Estimates, from a fitted model

Columns: ML-estimated second-order elastic constant C11 [GPa]; ML-estimated fusion temperature [kelvin]
Mo3Sb0.77Te6.23, 110 1349
praseodymium titanate, 300 1980
MnTl3O5, 100 1075
Ta3Si, 340 2625
In0.4Sc0.6N, 370 2072
zircon-type titanium orthosilicate, 390 1796
TbZrHg, 130 1563
F-43m BaSm4Fe, 44 950
SrNd2EuS5, 110 1886
CoMo3, 410 1964
CaTlF3, 90 1107
Ca0.74Fe0.18Mg0.076Cd0.004Al2O4, 210 1860
GeTi, 230 1821
Cs2KEuBiCl9, 27 837
Dy2Ti2S7, 140 1547
Ni2Mo5P, 400 1877